All values below are estimates from a machine-learned model of what the named method would give, not calculations or measurements. Some random noise has been added.

We consider an aluminum–palladium defect pair (Alᵢ–Pdᵢ) in zinc-blende Si₀.₅Ge₀.₅ (an ordered alloy), for which the ML-predicted HSE06 pairing energy (positive = bound) for neutral pair from neutral constituents is 1.3 eV.
Within ML-predicted HSE06, the association energy for neutral defects (positive if bound) for a vacant Zr site adjacent to Al at the Zr position in ordered Hf0.5Zr0.5O2 (No. 7, ordered arrangement of the alloy atoms) comes to 0.3 eV.
At the ML-predicted HSE06 level, the E_bind for neutral pair from neutral constituents (> 0 is attractive) for a pair made of substitutional Bi on the O site and substitutional Se on the O site (Bi(O)–Se(O)) in rutile titanium dioxide (P42/mnm, tetragonal) is about 1.7 eV.
Result for the Zn (hcp)/Si(111) interface with the Fe interstitial (remark: an idealized interface), ML-predicted r²SCAN level, solute segregation energy (energy with the dopant at its preferred interface site less that with it in the semiconductor): -2.1 eV.
Turning to the Br–C complex (BrO–CO) in corundum (alumina), the ML-predicted HSE06 binding energy E_b for neutral defects (positive = bound) amounts to 5.18 eV.
The ML-predicted r²SCAN functional places the dopant segregation energy (positive if the dopant prefers the semiconductor interior to every interface site) for Mn at an interstitial site at the buried interface of Hf2La2O7-covered Si(100) (remark: an idealized interface; a learned potential made the glass) at about 0.3 eV.
With the ML-predicted r²SCAN functional, the interfacial work of separation for W(110) deposited over 0.18 ML of N on WC-ended ζ-Fe2N-structured W2C(110) (remark: not checked against measurements) works out to 4.1 J m-2.
ML-predicted HSE06 | an O interstitial next to a substitutional As dopant in diamond-cubic Ge | association energy (neutral pair from neutral constituents, > 0 is attractive) | about 0.62 eV
Estimated binding energy (positive if they attract) (between neutral defects) for a pair made of W substituting for Si and Cu substituting for Ge in zinc-blende Si0.5Ge0.5 (F-43m, ordered mixed crystal) (ML-predicted HSE06): 0.9 eV.
Modelling Sr on Si's site next to interstitial Ag in diamond cubic Si (Fd-3m) with ML-predicted HSE06, one finds that the pairing energy (energy cost of separating the pair) for neutral pair from neutral constituents is about 2.53 eV.
The ML-predicted HSE06 value of the E_bind for neutral defects (positive = bound) for a vacancy of Si next to Sb on Si's site in zinc-blende SiGe (F-43m, an ordered alloy) is 1.17 eV.
Entry for germanium-site iron paired with silicon-site yttrium in zinc-blende Si0.5Ge0.5 (alloy in an ordered configuration): ML-predicted HSE06 binding energy Eb (positive = bound) for neutral defects = 1.9 eV.
As for the Sn_Si–Auᵢ center in zinc-blende Si₀.₅Ge₀.₅ (F4̄3m, No. 216, ordered alloy structure), the Eb (neutral defects, positive if bound) with ML-predicted HSE06 comes out at 0.4 eV.
The ML-predicted r²SCAN+rVV10 prediction for the relaxed separation work of a film of Ni(001) on rock salt-structured SrO(001) with S at an areal density of 13.2 nm^-2 at the interface (remark: this method failed a lab check: a work of adhesion's change between two substrates) is 0.9 J m-2.
Estimated relaxed film-substrate work of separation for Pd(111) on rutile-structured OsO2(110) with S at a coverage of 0.40 ML trapped beneath the film (remark: not checked against measurements) (ML-predicted r²SCAN): 1.7 J m-2.
ML-predicted HSE06 predicts the pairing energy (neutral defects, isolated defects minus complex) for the As$_{Cd}$–Bi$_{Cd}$ complex in cubic cadmium telluride to be 0.65 eV.
In this work, the binding energy for neutral defects (energy released on pairing) for C on Ge's site next to interstitial H in diamond-cubic Ge (Fd-3m) at the ML-predicted HSE06 level is 1.4 eV.
